Rough figures, taken from calculations and perturbed at random.

The upper bound on the migration barrier (within the (0 0 1) plane) for tantalum diffusing interstitially in Ga₂O₃ (#12, β-phase, charge state +5) (remark: In r2SCAN a form with the displaced host atom further from the guest, or the host further rearranged, lies up to 0.3 eV below the lowest compact form; The r2SCAN search in 240 sites also met a path whose top is at only about 1.6 eV), according to approximate r2SCAN meta-GGA, is about 2.6 eV.
We consider N migration by the vacancy mechanism in SiC (P63mc, 4H, on C's site, paired with a vacancy of C, charge +2, unpaired electrons: 1), for which the approximate r2SCAN meta-GGA upper bound on the migration barrier (in all three dimensions) is about 4.30 eV.
For the upper bound on the migration barrier (in all three dimensions) of platinum diffusing interstitially in TiO₂ (#136, rutile, charge state +2), approximate r2SCAN meta-GGA yields about 2.06 eV.
Note that the approximate r2SCAN meta-GGA upper bound on the migration barrier (in all three dimensions) for vacancy-mediated nitrogen diffusion on the oxygen sublattice in ZrO₂ (#14, monoclinic, charge state -1) is 2.92 eV.
Entry for vacancy-mediated strontium diffusion on the zirconium sublattice in ZrO₂ (#14, monoclinic, charge state -6) (remark: The guest and the vacancy have formal charges of one sign, so they may repel, and be kept together only by the definition): approximate r2SCAN meta-GGA upper bound on the migration barrier (within the (1 0 0) plane) = about 3.4 eV.
With the approximate r2SCAN meta-GGA functional, the upper bound on the migration barrier (in all three dimensions) for vacancy-mediated nitrogen diffusion on the carbon sublattice in SiC (#186, 4H, charge state -1) works out to about 5.0 eV.
For platinum diffusing interstitially in YF₃ (#62, orthorhombic, charge state +2), the approximate r2SCAN meta-GGA upper bound on the migration barrier (in all three dimensions) is 2.0 eV.
With approximate r2SCAN meta-GGA, the upper bound on the migration barrier (in all three dimensions) for sodium diffusing interstitially in SnO₂ (#136, rutile, charge state +1) is about 2.21 eV.
Approximate r2SCAN meta-GGA | argon diffusing interstitially in ZrSiO₄ (#141, zircon-type, charge state 0) (remark: In r2SCAN a form with the displaced host atom further from the guest, or the host further rearranged, lies up to 0.2 eV below the lowest compact form) | upper bound on the migration barrier (in all three dimensions) | about 1.6 eV
We report the approximate r2SCAN meta-GGA upper bound on the migration barrier (in all three dimensions) for Sn migration by the interstitial mechanism in Ga2O3 (C2/m, β-phase, charge +4) (remark: r2SCAN's barrier changed by +0.36 eV from the smaller supercell to the larger, so it may not be converged in the cell's size; In r2SCAN a form with the displaced host atom further from the guest, or the host further rearranged, lies up to 0.5 eV below the lowest compact form) as 2.08 eV.
For a system consisting of As migration by the interstitial mechanism in GeO2 (P3121, α-quartz, charge +3), the approximate r2SCAN meta-GGA upper bound on the migration barrier (in all three dimensions) is 1.0 eV.
Note on B migration by the interstitial mechanism in LiTaO3 (R3c, rhombohedral, charge +3): upper bound on the migration barrier (in all three dimensions) with approximate r2SCAN meta-GGA is 1.0 eV.
This section concerns vacancy-mediated aluminum diffusion on the tantalum sublattice in TaN (#187, WC-type) (remark: 2 of the search's elastic bands or relaxations gave no result, which could hide a lower path), whose upper bound on the migration barrier (in all three dimensions) in approximate r2SCAN meta-GGA is about 4.54 eV.
